About these data: all values are estimated by a machine-learned model of the named method and are neither calculated nor measured. Some random noise has been added.

For reference, the ML-predicted r2SCAN work of separation after relaxation for a layer of Pd(001) on a substrate of rutile-type RuO2(101) with H at an areal density of 5.5 nm^-2 sandwiched between them (remark: not checked against measurements) is about 1.46 J/m².
The predicted impurity-modified work of separation for the Pt3Sn(111)/rutile-type MgF2(101) interface with 3.0 atoms/nm² of Cr (remark: not checked against measurements), using ML-predicted r2SCAN, is about 0.42 J/m².
Within the ML-predicted r2SCAN approximation, the relaxed film-substrate work of separation for olivine-type BeAl2O4(100) coated with Rh(111), with a sheet density of 5.2e14 O atoms per cm² at the boundary (remark: not checked against measurements) takes the value 1.1 J/m2.
We report the ML-predicted r2SCAN+rVV10 interfacial work of separation (both surfaces relaxed, impurity retained by the one that binds it more strongly) for a film of Sb(0001) on Ta-ended Ta2N(10-11) (ε-Fe2N structure) with 7.1 atoms/nm² of N at the interface (remark: this method has passed no lab check, and failed one on pairs that react) as 0.8 J/m2.
Based on ML-predicted r2SCAN+rVV10, the interfacial work of separation (both surfaces relaxed, impurity retained by the one that binds it more strongly) for an overlayer of TiAl(101) on Hf-ended SrHfO3(101) (orthorhombic perovskite structure) with 6.0e14 atoms/cm² of S at the buried interface (remark: this method failed a lab check: a work of adhesion's change between two substrates) is estimated at 0.8 J/m2.
Method: ML-predicted r2SCAN+rVV10; property: relaxed adhesion energy (work per area to split the interface, minimized over which surface keeps the impurity); structure: the Ga(010)/W2C(111) (ζ-Fe2N structure) boundary decorated with 3/4 ML of F (remark: this method has passed no lab check, and failed one on pairs that react); value: 1.44 J/m2.
According to ML-predicted r2SCAN, the relaxed interfacial work of separation for TiAl(101) on AlF3(01-12) (rhombohedral trifluoride structure) with Ti at a dose of 6.9e14 cm^-2 where the two meet (remark: not checked against measurements) equals about 1.10 J/m².
